Surrogate-model predictions for possibly hypothetical materials:

ML-DFT-r2SCAN run on Co7RhAg4 (P-3m1) finished: bulk modulus K = 150 GPa
ML-DFT-r2SCAN run on IrZrSc3 (C2/m) finished: bulk modulus K = 85 GPa